ML-r2SCAN+rVV10 predicts that a-Te19.7Si10.4B4.5O62.1N3.3 (remark: a learned potential made the glass) has a density (d) of 4.4 g/cc.

ML-r2SCAN+rVV10 predicts that amorphous Hf66Y22Zn12 oxide (remark: a learned potential made the glass) has a density (d) of 8.3 g/cc.

ML-r2SCAN+rVV10 gives amorphous Si28Ge21Te37Se14 (remark: a learned potential made the glass) a density (d) of 4.4 g/cc.

ML-r2SCAN+rVV10 gives a-Bi₂O₃ (remark: a learned potential made the glass) a density (d) of 8.3 g/cc.

ML-r2SCAN+rVV10 gives a-TiO₂-Ga₂O₃-SiO₂-GeO₂ (molar ratio 33.7:16.3:27.9:22.1) (remark: a learned potential made the glass) a density (d) of 3.6 g/cc.

ML-r2SCAN+rVV10 predicts that a-B₂O₃-Nb₂O₅-TeO₂ (molar ratio 82.7:9.6:7.7) (remark: a learned potential made the glass) has a density (d) of 2.5 g/cc.

ML-r2SCAN+rVV10 gives amorphous Fe44Si35Hf14Ti7 oxide (remark: a learned potential made the glass) a density (d) of 4.5 g/cc.

ML-r2SCAN+rVV10 predicts that amorphous Si57Zn21Al11Hf11 oxide (remark: a learned potential made the glass) has a density (d) of 3.6 g/cc.

ML-r2SCAN+rVV10 predicts that a-Al₀.₅₈Y₀.₃₄B₀.₀₈O₁.₀₂N₀.₃₂ (remark: a learned potential made the glass) has a density (d) of 3.9 g/cc.

ML-r2SCAN+rVV10 gives a-Ge₃₅S₃₁W₂₁Te₁₃ (remark: a learned potential made the glass) a density (d) of 6.1 g/cc.

ML-r2SCAN+rVV10 gives amorphous Ge17Sb5Te48Se30 (remark: a learned potential made the glass) a density (d) of 5.1 g/cc.

ML-r2SCAN+rVV10 gives a-Se₅₄Ga₂₇Sb₁₉ (remark: a learned potential made the glass) a density (d) of 5.0 g/cc.

ML-r2SCAN+rVV10 gives a-Ta₂O₅-Y₂O₃-HfO₂ (molar ratio 50.4:17.6:31.9) (remark: a learned potential made the glass) a density (d) of 7.7 g/cc.

ML-r2SCAN+rVV10 predicts that a-ZrO₂-WO₃-SnO₂ (molar ratio 87:9:4) (remark: a learned potential made the glass) has a density (d) of 5.7 g/cc.

ML-DFT (r2SCAN) predicts that Ca₅₂Zr₃₉La₉ metallic glass (remark: a learned potential made the glass) has a density (d) of 3.3 g/cc.

ML-r2SCAN+rVV10 gives amorphous Al67Cu33 oxide (remark: a learned potential made the glass) a density (d) of 3.8 g/cc.

ML-r2SCAN+rVV10 gives a-Hf₀.₇₂Si₀.₂Al₀.₀₈O₁.₈₂N₀.₁ (remark: a learned potential made the glass) a density (d) of 7.7 g/cc.

ML-r2SCAN+rVV10 predicts that a-HfO₂-PbO (molar ratio 65:35) (remark: a learned potential made the glass) has a density (d) of 8.9 g/cc.

ML-DFT (r2SCAN) predicts that Co₃₈B₂₆Ni₂₂W₁₄ metallic glass (remark: a learned potential made the glass) has a density (d) of 10.6 g/cc.

ML-r2SCAN+rVV10 predicts that a-ZrO₂-La₂O₃ (molar ratio 85.7:14.3) (remark: a learned potential made the glass) has a density (d) of 5.7 g/cc.

ML-DFT (r2SCAN) gives W₅₂Co₄₂Ta₆ metallic glass (remark: a learned potential made the glass) a density (d) of 15.7 g/cc.

ML-r2SCAN+rVV10 predicts that a-Te₄₆Si₂₇In₁₈As₉ (remark: a learned potential made the glass) has a density (d) of 4.9 g/cc.

ML-r2SCAN+rVV10 predicts that amorphous Al85In9Ba6 oxynitride with 13% N (remark: a learned potential made the glass) has a density (d) of 3.7 g/cc.

ML-r2SCAN+rVV10 predicts that a-SnO₂-ZnO-SiO₂ (molar ratio 69:18:13) (remark: a learned potential made the glass) has a density (d) of 5.9 g/cc.